| Crystal | Method | Remark | Electron barrier height [eV] |
|---|---|---|---|
| 1L-TiS₃ in contact with VN(100) | ML-r2SCAN+rVV10 with HSE06 band edges | this method failed a lab check | 0.1 |
| 1L-HfSe₂ in contact with NbC(100) | ML-r2SCAN+rVV10 with HSE06 band edges | this method failed a lab check | 0.2 |
| 1L-PtSe₂ in contact with Cd(101̄0) | ML-r2SCAN+rVV10 with HSE06 band edges | this method failed a lab check | 0.7 |
| 1L-GeSe in contact with Au(111) | ML-r2SCAN+rVV10 with HSE06 band edges | this method failed a lab check | 1.2 |
| monolayer PbI2 on TiN(110) | ML-r2SCAN+rVV10 with HSE06 band edges | this method failed a lab check | 0.6 |
| 1L-MoSi₂N₄ in contact with Pd(110) | ML-r2SCAN+rVV10 with HSE06 band edges | this method failed a lab check | 0.4 |
| monolayer BiOCl on Zn(10-10) | ML-r2SCAN+rVV10 with HSE06 band edges | this method failed a lab check | -0.2 |
| monolayer phosphorene on TaN(100) | ML-r2SCAN+rVV10 with HSE06 band edges | this method failed a lab check | 0.4 |
| 1L-GeSe in contact with PtTe | ML-r2SCAN+rVV10 with HSE06 band edges | this method failed a lab check | 1.4 |
| 1L-SnSe₂ in contact with Mo(100) | ML-r2SCAN+rVV10 with HSE06 band edges | this method failed a lab check | 0.3 |
| 1L-ZrSe₂ in contact with Ir(111) | ML-r2SCAN+rVV10 with HSE06 band edges | this method failed a lab check | 0.5 |
| 1L-BiOCl in contact with Pt₃Sn(111) | ML-r2SCAN+rVV10 with HSE06 band edges | this method failed a lab check | 0.3 |
| 1L-MoSi₂N₄ in contact with Td-WTe₂ | ML-r2SCAN+rVV10 with HSE06 band edges | this method failed a lab check | 0.9 |
| 1L-MoTe₂ in contact with ZrN(100) | ML-r2SCAN+rVV10 with HSE06 band edges | this method failed a lab check | 0.4 |
| 1L-MoS₂ in contact with Cu(111) | ML-r2SCAN+rVV10 with HSE06 band edges | this method failed a lab check | 0.5 |
| 1L-PbI₂ in contact with Ag(111) | ML-r2SCAN+rVV10 with HSE06 band edges | this method failed a lab check | -0.3 |